C30H36Se4 in P-1 | ML-r²SCAN+rVV10 shifted to the HSE06 gap | refractive index at long wavelengths: 1.87
double perovskite La<sub>2</sub>CuRhO<sub>6</sub> | ML-r2SCAN | volume: 12.3 Å³ per atom
Ir<sub>3</sub>BiSb in P-1 | ML-r2SCAN | states at the Fermi level: 0.535 per eV per atom
Pd2AgP2 in P4/mbm | ML-r2SCAN | density: 8.05 g/cm³
Rb<sub>2</sub>ThMo<sub>3</sub>O<sub>12</sub> in P2<sub>1</sub>2<sub>1</sub>2 | ML-r²SCAN with spin–orbit coupling | conduction spin splitting coefficient α: 0.0886 eV Å
Ba<sub>3</sub>Ra<sub>2</sub>CaTe<sub>6</sub> in C2/m | ML-r²SCAN+rVV10 | elastic constant (C66): 17.2 GPa
Ag<sub>6</sub>PtO<sub>4</sub>(SO<sub>4</sub>) in I4<sub>1</sub>/amd, 300 K | ML-r2SCAN | median speed (heat carriers): 1.60 km/s
NiAl(110)–Nb<sub>2</sub>O<sub>5</sub>(110) (B-type pentoxide type) interface | ML-r²SCAN+rVV10 (remark: this method failed a lab check) | contact angle: 120 degrees